ML estimates

We ran ML-r²SCAN on a-(Sc$_2$O$_3$)$_{0.317}$(SiO$_2$)$_{0.561}$(Y$_2$O$_3$)$_{0.122}$ (remark: a learned potential made the glass) and found that its ΔE$_f$ is -3.4 eV/atom.
When amorphous Si56Ti44 oxynitride with 40% N is calculated with ML-r²SCAN (remark: a learned potential made the glass), the ΔE$_f$ is -2.1 eV/atom.
We ran ML-r²SCAN on a-Si$_{0.85}$La$_{0.15}$O$_{1.044}$N$_{0.587}$ (remark: a learned potential made the glass) and found that its ΔE$_f$ is -2.3 eV/atom.
We ran ML-r²SCAN on amorphous Al61Sb31Sc8 oxide (remark: a learned potential made the glass) and found that its ΔE$_f$ is -2.7 eV/atom.
We ran ML-r²SCAN on amorphous Al89Y11 oxynitride with 10% N (remark: a learned potential made the glass) and found that its ΔE$_f$ is -3.0 eV/atom.
When amorphous Si53Y34Ti13 oxynitride with 35% N is calculated with ML-r²SCAN (remark: a learned potential made the glass), the ΔE$_f$ is -2.6 eV/atom.
When a-Ge$_{27}$As$_{12}$Te$_{20}$Se$_{41}$ (at.%) is calculated with ML-r2SCAN+D3 (remark: a learned potential made the glass), the ΔE$_f$ is -0.1 eV/atom.
When a-Ge$_{34}$Si$_{12}$Se$_{54}$ (at.%) is calculated with ML-r2SCAN+D3 (remark: a learned potential made the glass), the ΔE$_f$ is -0.2 eV/atom.
We ran ML-r²SCAN on a-Si$_{0.83}$Ta$_{0.17}$O$_{1.108}$N$_{0.651}$ (remark: a learned potential made the glass) and found that its ΔE$_f$ is -2.1 eV/atom.
When a-(SiO$_2$)$_{0.6}$(MgO)$_{0.33}$(TiO$_2$)$_{0.07}$ is calculated with ML-r²SCAN (remark: a learned potential made the glass), the ΔE$_f$ is -2.9 eV/atom.
When a-Ge$_{30}$Sb$_{18}$Te$_{48}$O$_4$ (at.%) is calculated with ML-r2SCAN+D3 (remark: a learned potential made the glass), the ΔE$_f$ is 0.0 eV/atom.
We ran ML-r2SCAN+D3 on amorphous Ge16Si20S64 (remark: a learned potential made the glass) and found that its ΔE$_f$ is -0.5 eV/atom.
We ran ML-r2SCAN+D3 on a-Si$_{14}$As$_{21}$Sb$_5$Te$_{53}$S$_7$ (at.%) (remark: a learned potential made the glass) and found that its ΔE$_f$ is 0.0 eV/atom.
We ran ML-r²SCAN on a-Si$_{0.77}$Sr$_{0.14}$Mg$_{0.09}$O$_{1.423}$N$_{0.232}$ (remark: a learned potential made the glass) and found that its ΔE$_f$ is -2.7 eV/atom.
When amorphous Si25Sb30S45 is calculated with ML-r2SCAN+D3 (remark: a learned potential made the glass), the ΔE$_f$ is -0.4 eV/atom.
We ran ML-r²SCAN on amorphous Sb67Ti33 oxynitride with 33% N (remark: a learned potential made the glass) and found that its ΔE$_f$ is -1.5 eV/atom.
We ran ML-r²SCAN on amorphous Si54Ta46 oxide (remark: a learned potential made the glass) and found that its ΔE$_f$ is -2.9 eV/atom.
When a-(SiO$_2$)$_{0.86}$(MgO)$_{0.14}$ is calculated with ML-r²SCAN (remark: a learned potential made the glass), the ΔE$_f$ is -2.9 eV/atom.
We ran ML-r²SCAN on a-(Sc$_2$O$_3$)$_{0.538}$(SiO$_2$)$_{0.462}$ (remark: a learned potential made the glass) and found that its ΔE$_f$ is -3.4 eV/atom.
When amorphous Si40Al30Ti21Np9 oxide is calculated with ML-r²SCAN (remark: a learned potential made the glass), the ΔE$_f$ is -3.0 eV/atom.
When a-Ga$_{10}$Ge$_{18}$S$_{72}$ (at.%) is calculated with ML-r2SCAN+D3 (remark: a learned potential made the glass), the ΔE$_f$ is -0.3 eV/atom.
When a-(SiO$_2$)$_{0.701}$(La$_2$O$_3$)$_{0.162}$(Y$_2$O$_3$)$_{0.084}$(Al$_2$O$_3$)$_{0.052}$ is calculated with ML-r²SCAN (remark: a learned potential made the glass), the ΔE$_f$ is -3.3 eV/atom.
We ran ML-r²SCAN on amorphous Si47Al37La16 oxide (remark: a learned potential made the glass) and found that its ΔE$_f$ is -3.1 eV/atom.
We ran ML-r2SCAN+D3 on a-Sb$_{12}$Te$_{65}$Se$_{23}$ (at.%) (remark: a learned potential made the glass) and found that its ΔE$_f$ is 0.0 eV/atom.